Estimated by a model fitted to DFT

According to surrogate r2SCAN+rVV10, Th2N2Te(103) (I4/mmm)/RbO(011) (Immm) has a work of separation per unit area of 0.54 J/m^2.
According to surrogate r2SCAN+rVV10, Pd4S(100) (P-421c)/Sr2Sn(001) (Pnma) (remark: this method failed a lab check: work of separation) has a work of separation per unit area of 2.34 J/m^2.
According to surrogate r2SCAN+rVV10, Ni(100) (Fm-3m)/GaN(100) (F-43m) (remark: this method failed a lab check: work of separation) has a work of separation per unit area of 4.36 J/m^2.
At the surrogate r2SCAN+rVV10 level, ZnTe(110) (F-43m)/NaHF2(11-20) (R-3m) shows a work of separation per unit area of 0.35 J/m^2.
According to surrogate r2SCAN+rVV10, CaAg(001) (Cmcm)/MoO2(010) (P21/c) has a work of separation per unit area of 1.95 J/m^2.
According to surrogate r2SCAN+rVV10, YB4(100) (P4/mbm)/Nd2O2S(0001) (P-3m1) (remark: this method failed a lab check: work of separation) has a work of separation per unit area of 1.84 J/m^2.
According to surrogate r2SCAN+rVV10, SrTiO3(100) (Pm-3m)/GeO2(100) (P42/mnm) has a work of separation per unit area of 0.88 J/m^2.
According to surrogate r2SCAN+rVV10, TiN(100) (Fm-3m)/ZnIn2Se4(100) (I-4) (remark: this method failed a lab check: work of separation) has a work of separation per unit area of 0.62 J/m^2.
At the surrogate r2SCAN+rVV10 level, Hf2S(10-12) (P63/mmc)/CaO2(001) (I4/mmm) (remark: this method failed a lab check: work of separation) shows a work of separation per unit area of 7.19 J/m^2.
According to surrogate r2SCAN+rVV10, MoO2(100) (P42/mnm)/NbB(010) (Cmcm) has a work of separation per unit area of 3.18 J/m^2.
At the surrogate r2SCAN+rVV10 level, Pd2Ge(11-21) (P-62m)/HgCdO2(010) (C2/m) (remark: this method failed a lab check: work of separation) shows a work of separation per unit area of 1.37 J/m^2.
According to surrogate r2SCAN+rVV10, P63/mmc Ti3Al(20-21) on Pm-3m LaB6(111) has a work of separation per unit area of 3.32 J/m^2.
At the surrogate r2SCAN+rVV10 level, V3Sn(100) (Pm-3n)/K2PtCl6(100) (Fm-3m) (remark: this method failed a lab check: work of separation) shows a work of separation per unit area of 1.76 J/m^2.
At the surrogate r2SCAN+rVV10 level, Ni3C(01-12) (R-3c)/Cs(110) (Im-3m) shows a work of separation per unit area of 1.19 J/m^2.
At the surrogate r2SCAN+rVV10 level, SrTiN2(001) (P4/nmm)/NaInS2(10-14) (R-3m) shows a work of separation per unit area of 1.08 J/m^2.
According to surrogate r2SCAN+rVV10, ZnGa2O4(100) (Fd-3m)/Sr2In2O5(100) (Ima2) has a work of separation per unit area of 3.49 J/m^2.
At the surrogate r2SCAN+rVV10 level, the fluorite-type NiSi2(111)/Mo(110) interface (remark: this method has passed no lab check, and failed one on pairs that react) shows an interface separation energy of 3.87 J/m^2.
According to surrogate r2SCAN+rVV10, Bi(01-15) (R-3m)/SrZrO3(100) (Pm-3m) (remark: this method failed a lab check: work of separation) has a work of separation per unit area of 0.45 J/m^2.
According to surrogate r2SCAN+rVV10, TaSi2(10-11) (P6422)/FeBO3(0001) (R-3c) (remark: this method failed a lab check: work of separation) has a work of separation per unit area of 1.72 J/m^2.
At the surrogate r2SCAN+rVV10 level, TmIn3(100) (Pm-3m)/LiF(100) (Fm-3m) (remark: this method failed a lab check: work of separation) shows a work of separation per unit area of 0.47 J/m^2.
According to surrogate r2SCAN+rVV10, LaCd(100) (Pm-3m)/TaIr3(111) (Pm-3m) has a work of separation per unit area of 3.47 J/m^2.
At the surrogate r2SCAN+rVV10 level, WB2(0001) (P63/mmc)/Ba2NF(10-14) (R-3m) (remark: this method failed a lab check: work of separation) shows a work of separation per unit area of 2 J/m^2.
According to surrogate r2SCAN+rVV10, Ba2PbO4(001) (I4/mmm)/FeAs2(101) (Pnnm) has a work of separation per unit area of 1.29 J/m^2.
At the surrogate r2SCAN+rVV10 level, LaPt2(100) (Fd-3m)/ZnTe(100) (F-43m) (remark: this method failed a lab check: work of separation) shows a work of separation per unit area of 1.85 J/m^2.